ML estimates for materials that may not exist (not first-principles results).

Compound; Symmetry; Functional; Maximum polar LO phonon wavenumber [cm-1]
Cs3TeO4F; P-43m; ML-r²SCAN+rVV10 and r²SCAN; 797